Machine-learning estimates, not calculations

Within ML-estimated HSE06, a vacancy–Cu defect pair (v_Hf–Cu_i) in monoclinic HfO2 (remark: shallow levels aren't counted) is found to have a double acceptor level (1-/2-) above Ev of 1.9 eV.
A Sn–O defect pair (Sn_Zr–O_i) in baddeleyite (ZrO2) was studied in ML-estimated HSE06 (remark: shallow levels aren't counted), where its transition level (2-/4-) above Ev equals 4.33 eV.
Within surrogate HSE06, a Be–Hf defect pair (Be_Al–Hf_Al) in sapphire (Al2O3) (remark: shallow levels aren't counted) is found to have a double acceptor level (1-/2-) above Ev of 7.75 eV.
Within ML-estimated HSE06, a P–vacancy defect pair (P_Ga–v_O) in monoclinic Ga2O3 (remark: shallow levels aren't counted) is found to have a transition level (2+/0) above Ev of 3.49 eV.
K on Ge's site next to Mg on Ge's site in rutile GeO2 (P42/mnm) was studied in ML-HSE06 (remark: shallow levels aren't counted), where its donor level (1+/0) above Ev equals 0.78 eV.